Surrogate-model predictions

ML-predicted r²SCAN+rVV10 predicts that PrH2 (111)/Fe (110) has an ideal work of separation of 2.8 J m-2.

ML-predicted r²SCAN+rVV10 predicts that I4/mcm Hf2Si(211) on F-43m Li2AgSb(110) (remark: this method failed a lab check: work of separation) has an ideal work of separation of 1.8 J m-2.

ML-predicted r²SCAN+rVV10 predicts that MnPd (101)/ZrGeTe4 (010) (remark: this method failed a lab check: work of separation) has an ideal work of separation of 1.3 J m-2.

ML-predicted r²SCAN+rVV10 predicts that Fm-3m TbTe(100) on Pnnm In4Te3(010) (remark: this method failed a lab check: work of separation) has an ideal work of separation of 0.5 J m-2.

ML-predicted r²SCAN+rVV10 gives R-3m B6O(01-12) on P4/nmm BiOF(001) an ideal work of separation of 1.8 J m-2.

ML-predicted r²SCAN+rVV10 gives Ag (111) in contact with LaOCl (001) (remark: this method failed a lab check: a work of adhesion's change between two substrates) an ideal work of separation of 0.4 J m-2.

ML-predicted r²SCAN+rVV10 gives Pm-3m VIr3(111) on Pm-3m YbHg(111) an ideal work of separation of 2.9 J m-2.

ML-predicted r²SCAN+rVV10 gives Fm-3m YSe(100) on Pm-3m Ti3AlC(100) an ideal work of separation of 2.3 J m-2.

ML-predicted r²SCAN+rVV10 predicts that Pnma IrSi(101) on Fm-3m Ar(111) (remark: this method failed a lab check: work of separation) has an ideal work of separation of 0.2 J m-2.

ML-predicted r²SCAN+rVV10 predicts that Ta2Si (112)/BaAu2O4 (110) (remark: this method failed a lab check: work of separation) has an ideal work of separation of 4.5 J m-2.

ML-predicted r²SCAN+rVV10 gives Re (0001)/Ba2NF (10-14) (remark: this method failed a lab check: work of separation) an ideal work of separation of 1.4 J m-2.

ML-predicted r²SCAN+rVV10 gives HfB12 (111)/RuO2 (101) an ideal work of separation of 4.1 J m-2.